Machine-learning estimates, not calculations

Within estimated r²SCAN+rVV10, the Sr2NI (0001) [R-3m]/InP (111)B [F-43m] interface is found to have a separation work of 0.22 J/m2.